Estimates for ideal, clean interfaces

estimated r2SCAN+rVV10 gives hexagonal Tc(10-11)/hexagonal Mg(0001) a W_sep of 2.9 J/m².
estimated r2SCAN+rVV10 predicts that cubic Cu₃Au(110)/hexagonal CuS(0001) has a W_sep of 1.9 J/m².
estimated r2SCAN+rVV10 predicts that tetragonal ZrH₂(101)/tetragonal Si₃Ge(210) [diamond structure (310)] (remark: this method failed a lab check: work of separation) has a W_sep of 1.9 J/m².
estimated r2SCAN+rVV10 predicts that I4/mmm TiGa3(001) on F-43m CdS(100) (remark: this method failed a lab check: work of separation) has a W_sep of 1.8 J/m².
estimated r2SCAN+rVV10 gives tetragonal MoO₂(001)/rhombohedral BaGeF₆(01-12) (remark: this method failed a lab check: work of separation) a W_sep of 1 J/m².
estimated r2SCAN+rVV10 predicts that hexagonal NiSb(10-10)/cubic ScSb(100) has a W_sep of 0.7 J/m².
estimated r2SCAN+rVV10 gives loellingite FeAs₂(001)/orthorhombic RuP₂(010) a W_sep of 2.8 J/m².
estimated r2SCAN+rVV10 predicts that hexagonal MnBi(10-10)/zinc-blende AlSb(110) (remark: this method failed a lab check: work of separation) has a W_sep of 1.3 J/m².
estimated r2SCAN+rVV10 predicts that fcc Rh(110)/fcc Co(111) has a W_sep of 4.4 J/m².
estimated r2SCAN+rVV10 gives α-Pt₂Si(100)/bcc Nb(100) a W_sep of 4.2 J/m².
estimated r2SCAN+rVV10 predicts that Cr(110) on KTaO3(110) (cubic perovskite structure) (remark: this method failed a lab check: a work of adhesion's change between two substrates) has a W_sep of 1.9 J/m².
estimated r2SCAN+rVV10 gives cubic V₃Si(110)/cubic Ca₃BiN(110) (remark: this method failed a lab check: work of separation) a W_sep of 2.6 J/m².
estimated r2SCAN+rVV10 gives cubic YH₂(111)/rhombohedral Ti₅Al₂C₃(0001) a W_sep of 2.3 J/m².
estimated r2SCAN+rVV10 predicts that Fe(110) on LiTaO₃(10−10) (remark: this method failed a lab check: a work of adhesion's change between two substrates) has a W_sep of 1.5 J/m².
estimated r2SCAN+rVV10 predicts that Fm-3m NaF(100) on I41/a CaMoO4(001) has a W_sep of 0.4 J/m².
estimated r2SCAN+rVV10 predicts that P4/mbm Nb3B2(100) on I4/mcm Fe2B(101) has a W_sep of 4.4 J/m².
estimated r2SCAN+rVV10 gives cubic K₂SnCl₆(111)/rhombohedral Sb₂TeSe₂(0001) a W_sep of 0.2 J/m².
estimated r2SCAN+rVV10 gives Cu(001) on VSi₂(11−21) (remark: this method has passed no lab check, and failed one on pairs that react) a W_sep of 3.1 J/m².
estimated r2SCAN+rVV10 gives Pnma Ni2Si(001) on Pm-3m TiIr3(100) a W_sep of 4.9 J/m².
estimated r2SCAN+rVV10 gives rhombohedral LaCuO₃(01-12)/orthorhombic CaTiO₃(010) (remark: this method failed a lab check: work of separation) a W_sep of 3.1 J/m².
estimated r2SCAN+rVV10 predicts that sulvanite-type Cu₃VSe₄(100)/tetragonal LaOF(001) has a W_sep of 0.6 J/m².
estimated r2SCAN+rVV10 gives Ir(001) on Ta₂C(01−12) (remark: this method has passed no lab check, and failed one on pairs that react) a W_sep of 5.5 J/m².
estimated r2SCAN+rVV10 predicts that I4/mcm Pt3Ge(112) on Pna21 CdP2(100) (remark: this method failed a lab check: work of separation) has a W_sep of 1.8 J/m².
estimated r2SCAN+rVV10 gives F-43m BN(110) on P3121 GeO2(10-10) a W_sep of 1.7 J/m².
estimated r2SCAN+rVV10 gives Cmcm Pd3Te2(110) on Fm-3m Rh2P(111) a W_sep of 2.2 J/m².
estimated r2SCAN+rVV10 gives tetragonal Fe₂B(101)/tetragonal MoO₂(001) a W_sep of 2.1 J/m².
estimated r2SCAN+rVV10 gives B2 TiTc(110)/rhombohedral LaCuO₃(11-20) a W_sep of 5.4 J/m².
estimated r2SCAN+rVV10 predicts that fcc Ac(111)/tetragonal NbAs(103) has a W_sep of 2.4 J/m².
estimated r2SCAN+rVV10 predicts that cubic LaCd(111)/CaCu5-type ThIr₅(0001) has a W_sep of 5 J/m².
estimated r2SCAN+rVV10 predicts that hexagonal BaAg₅(11-21)/rhombohedral BaSnF₆(10-10) (remark: this method failed a lab check: work of separation) has a W_sep of 0.6 J/m².
estimated r2SCAN+rVV10 gives Fm-3m Pt(111) on C2/c BiO2(11-1) (remark: this method failed a lab check: work of separation) a W_sep of 1.4 J/m².
estimated r2SCAN+rVV10 gives Fm-3m Au(111) on P-31m SrSb2O6(10-12) (remark: this method failed a lab check: work of separation) a W_sep of 0.7 J/m².